Surrogate-model predictions

* bcc Cr(110) on a cubic Lu2Ti2O7(110) substrate: ML-predicted r2SCAN+rVV10 (remark: this method failed a lab check: work of separation) work of separation 1.54 J/m²
* tetragonal Zr2Ni(110) on a fcc Co(111) substrate: ML-predicted r2SCAN+rVV10 work of separation 4.13 J/m²
* P4/mmm TiAl(101) on Pmn21 TaIrTe4(001): ML-predicted r2SCAN+rVV10 work of separation 1.09 J/m²
* orthorhombic Ag3Sn(100) on a MoSi2-type OsAl2(001) substrate: ML-predicted r2SCAN+rVV10 (remark: this method failed a lab check: work of separation) work of separation 2.16 J/m²
* cubic SrHg(110) on an orthorhombic Pb3O4(100) substrate: ML-predicted r2SCAN+rVV10 (remark: this method failed a lab check: work of separation) work of separation 1.95 J/m²
* tetragonal MoSi2(001) on a monoclinic Sc2Si2O7(010) substrate: ML-predicted r2SCAN+rVV10 (remark: this method failed a lab check: work of separation) work of separation 1.68 J/m²
* P42/mnm TiO2(100) on P4/nmm NdOCl(001): ML-predicted r2SCAN+rVV10 work of separation 0.38 J/m²
* monoclinic NbTe2(10-1) on a cubic LaCd(111) substrate: ML-predicted r2SCAN+rVV10 work of separation 1.62 J/m²